Estimates for ideal, clean interfaces

- NbRh3 (110)/LaRh2 (111) stack: surrogate r²SCAN+rVV10 interface separation energy 3.3 J/m^2
- TaP (103)/IrF3 (10-14) stack: surrogate r²SCAN+rVV10 (remark: this method failed a lab check: work of separation) interface separation energy 2.6 J/m^2
- cubic C (100)/FeP2 (101) stack: surrogate r²SCAN+rVV10 interface separation energy 5.2 J/m^2
- Sb2Te3 (0001)/Al4C3 (0001) stack: surrogate r²SCAN+rVV10 interface separation energy 0.4 J/m^2
- ScSi (111)/Sc3InN (100) stack: surrogate r²SCAN+rVV10 interface separation energy 2.3 J/m^2
- I4/mcm Ta2Ni(110) on Pm-3n Nb3Sn(111): surrogate r²SCAN+rVV10 interface separation energy 4.5 J/m^2
- TiO (20-1)/NiSi (111) stack: surrogate r²SCAN+rVV10 interface separation energy 2.7 J/m^2
- InI (010)/InGaP2 (112) [zincblende (110)] stack: surrogate r²SCAN+rVV10 interface separation energy 0.4 J/m^2
- Pm-3n W(111) on R-3m TlBiS2(0001): surrogate r²SCAN+rVV10 (remark: this method failed a lab check: work of separation) interface separation energy 1.3 J/m^2
- P6222 TaGe2(10-11) on C2/m MgV2O6(001): surrogate r²SCAN+rVV10 (remark: this method failed a lab check: work of separation) interface separation energy 1.2 J/m^2
- In(101) on V-ended V3Si(111) (A15 structure): surrogate r²SCAN+rVV10 (remark: this method has passed no lab check, and failed one on pairs that react) work of interfacial separation per unit area 2.9 J/m^2
- Na2HgO2 (001)/Mg3Sb2 (0001) stack: surrogate r²SCAN+rVV10 interface separation energy 0.8 J/m^2
- Fm-3m CoSi2(110) on P-31m BaSb2O6(10-11): surrogate r²SCAN+rVV10 (remark: this method failed a lab check: work of separation) interface separation energy 1.9 J/m^2
- ZrAl3 (001)/TbMg (100) stack: surrogate r²SCAN+rVV10 interface separation energy 2.5 J/m^2
- WSi2 (101)/rhombohedral Al2O3 (0001) stack: surrogate r²SCAN+rVV10 (remark: this method failed a lab check: work of separation) interface separation energy 1.5 J/m^2
- Cmcm ZrSi(010) on Pm-3m LuPd(100): surrogate r²SCAN+rVV10 interface separation energy 2.8 J/m^2
- I-42m Cu2CdSiTe4(001) on F-43m TiPtGe(100): surrogate r²SCAN+rVV10 interface separation energy 1.5 J/m^2
- I4/m Ta4N5(001) on P63/mmc Zn(0001): surrogate r²SCAN+rVV10 interface separation energy 1.3 J/m^2
- SiS2 (100)/ScPO4 (110) stack: surrogate r²SCAN+rVV10 interface separation energy 0.2 J/m^2
- TiW (111) [bcc (111)]/InS (010) stack: surrogate r²SCAN+rVV10 (remark: this method failed a lab check: work of separation) interface separation energy 3.7 J/m^2
- Ta (100)/NaI (100) stack: surrogate r²SCAN+rVV10 (remark: this method failed a lab check: work of separation) interface separation energy 0.5 J/m^2
- RuAl (110)/NaCl (100) stack: surrogate r²SCAN+rVV10 (remark: this method failed a lab check: work of separation) interface separation energy 0.4 J/m^2
- Ti (10-10)/Sm (0001) stack: surrogate r²SCAN+rVV10 interface separation energy 2.9 J/m^2
- Cs (100)/CoO (100) stack: surrogate r²SCAN+rVV10 (remark: this method failed a lab check: work of separation) interface separation energy 0.4 J/m^2